ML estimates for possibly hypothetical materials (not calculations):

Formula; Symmetry; Method; Result
Sb2AsO7F; Cmmm; ML-DFT (r2SCAN); elastic constant (C11) 418 GPa
Ca2La3Fe2Nb2Sb2N7; No. 139; ML-DFT (r2SCAN); cohesive energy 5.49 eV/atom
La3Zr4Zn2AgPt8; No. 216; ML-DFT (r2SCAN); permittivity at 633 nm (ε2) 14.5
Rb3PaSe8; No. 121; ML-r2SCAN+SOC; valence spin splitting 0.05 meV